Estimates, from a fitted model

Columns: ML-estimated band gap E_g [eV]; ML-estimated atomic volume [Å³]; ML-estimated bulk modulus [GPa]; ML-estimated formation energy [eV/at.]
Cs3Eu1.81Sb0.19Br9 | 2.20 38 13 -1.99
InSmZn2Te5 | 1.11 30 35 -0.80
Zn5.7GaSn0.3O8 | 3.08 11.7 150 -1.87
BiSBr0.22Cl0.78 | 1.86 26 31 -0.68
Au2AlErTe4 | 0.95 28 45 -0.65
I2Te | 1.48 40 13 -0.09
In0.63Sb1.37Te0.006 | 0.38 29 41 -0.08
Na2Ba3Si2S8 | 3.93 25 35 -1.75